crystal; symmetry; functional; result
TiNbC (titanium niobium carbide); #156; ML-DFT-r2SCAN; average linear thermal expansivity at room temperature 5.3 ×10⁻⁶ K⁻¹
Ba2Be4ZnSi2Au4Se13; #20; ML-r²SCAN, quasi-harmonic to first order; r²SCAN orientation-averaged coefficient of linear thermal expansion at room temperature 10.6 ×10⁻⁶ K⁻¹
pyrochlore Mn2In2O7; -; ML-DFT-r2SCAN; average linear thermal expansivity at room temperature 8.4 ×10⁻⁶ K⁻¹
Mo3S4; R-3; ML-DFT-r2SCAN; average linear thermal expansivity at room temperature 9.4 ×10⁻⁶ K⁻¹
CdSiP2; Pca21; ML-DFT-r2SCAN; average linear thermal expansivity at room temperature 5.5 ×10⁻⁶ K⁻¹
LaY2C4 (lanthanum yttrium carbide); #12; ML-r²SCAN, quasi-harmonic to first order; r²SCAN orientation-averaged coefficient of linear thermal expansion at room temperature 8.6 ×10⁻⁶ K⁻¹
Ti3CoB (titanium cobalt boride); #221; ML-DFT-r2SCAN; average linear thermal expansivity at room temperature 7.0 ×10⁻⁶ K⁻¹
ScTi4N5; I4/mmm; ML-r²SCAN, quasi-harmonic to first order; r²SCAN orientation-averaged coefficient of linear thermal expansion at room temperature 7.6 ×10⁻⁶ K⁻¹
ordered Sc0.75In0.25N; #221; ML-r²SCAN, quasi-harmonic to first order; r²SCAN orientation-averaged coefficient of linear thermal expansion at room temperature 9.1 ×10⁻⁶ K⁻¹
Y4HgMo3O16 (yttrium mercury molybdenum oxide); #13; ML-r²SCAN, quasi-harmonic to first order; r²SCAN orientation-averaged coefficient of linear thermal expansion at room temperature 9.3 ×10⁻⁶ K⁻¹
Cr2IrPt; Pmmm; ML-r²SCAN, quasi-harmonic to first order; r²SCAN orientation-averaged coefficient of linear thermal expansion at room temperature 9.4 ×10⁻⁶ K⁻¹
ordered SrMg0.5Zn0.5; #123; ML-r²SCAN, quasi-harmonic to first order; r²SCAN orientation-averaged coefficient of linear thermal expansion at room temperature 21.3 ×10⁻⁶ K⁻¹
Nb3N; Pmmn; ML-r²SCAN, quasi-harmonic to first order; r²SCAN orientation-averaged coefficient of linear thermal expansion at room temperature 5.3 ×10⁻⁶ K⁻¹
MgTa2Mo2C3 (magnesium tantalum molybdenum carbide); #166; ML-r²SCAN, quasi-harmonic to first order; r²SCAN orientation-averaged coefficient of linear thermal expansion at room temperature 6.0 ×10⁻⁶ K⁻¹
TaNbIr2Sn2; Pm; ML-r²SCAN, quasi-harmonic to first order; r²SCAN orientation-averaged coefficient of linear thermal expansion at room temperature 5.7 ×10⁻⁶ K⁻¹
GeP (germanium monophosphide); #187; ML-DFT-r2SCAN; average linear thermal expansivity at room temperature 7.3 ×10⁻⁶ K⁻¹
ZnCoRhO4 (zinc cobalt rhodium oxide); #91; ML-r²SCAN, quasi-harmonic to first order; r²SCAN orientation-averaged coefficient of linear thermal expansion at room temperature 5.4 ×10⁻⁶ K⁻¹
BaCu10As2P3; #82; ML-DFT-r2SCAN; average linear thermal expansivity at room temperature 16.9 ×10⁻⁶ K⁻¹
CaMn(BO3)2; #25; ML-r²SCAN, quasi-harmonic to first order; r²SCAN orientation-averaged coefficient of linear thermal expansion at room temperature 6.0 ×10⁻⁶ K⁻¹
phenakite-type Be2GeO4; -; ML-r²SCAN, quasi-harmonic to first order; r²SCAN orientation-averaged coefficient of linear thermal expansion at room temperature 3.0 ×10⁻⁶ K⁻¹
intermetallic La2Au; #12; ML-DFT-r2SCAN; average linear thermal expansivity at room temperature 11.9 ×10⁻⁶ K⁻¹
Zn3C (zinc carbide); #182; ML-DFT-r2SCAN; average linear thermal expansivity at room temperature 16.4 ×10⁻⁶ K⁻¹
Cr2N; P63/mmc; ML-DFT-r2SCAN; average linear thermal expansivity at room temperature 7.9 ×10⁻⁶ K⁻¹
CdHg7Se8; P3112; ML-DFT-r2SCAN; average linear thermal expansivity at room temperature 14.3 ×10⁻⁶ K⁻¹
intermetallic Y2Al; #194; ML-r²SCAN, quasi-harmonic to first order; r²SCAN orientation-averaged coefficient of linear thermal expansion at room temperature 10.8 ×10⁻⁶ K⁻¹
Ce4Hf2ZrSi3N3; #164; ML-r²SCAN, quasi-harmonic to first order; r²SCAN orientation-averaged coefficient of linear thermal expansion at room temperature 8.3 ×10⁻⁶ K⁻¹
Nb4Hg5Sb10Ir5Ru4; #15; ML-r²SCAN, quasi-harmonic to first order; r²SCAN orientation-averaged coefficient of linear thermal expansion at room temperature 7.9 ×10⁻⁶ K⁻¹
Zr2Ru5Si3 (zirconium ruthenium silicide); #36; ML-DFT-r2SCAN; average linear thermal expansivity at room temperature 6.9 ×10⁻⁶ K⁻¹
InHf4N3 (indium hafnium nitride); #164; ML-r²SCAN, quasi-harmonic to first order; r²SCAN orientation-averaged coefficient of linear thermal expansion at room temperature 7.3 ×10⁻⁶ K⁻¹
Li2PtH2; I4/mmm; ML-r²SCAN, quasi-harmonic to first order; r²SCAN orientation-averaged coefficient of linear thermal expansion at room temperature 24.6 ×10⁻⁶ K⁻¹
Sc6MgN2 (scandium magnesium nitride); #164; ML-DFT-r2SCAN; average linear thermal expansivity at room temperature 9.5 ×10⁻⁶ K⁻¹
Cs2PtGe2; P-1; ML-DFT-r2SCAN; average linear thermal expansivity at room temperature 23.0 ×10⁻⁶ K⁻¹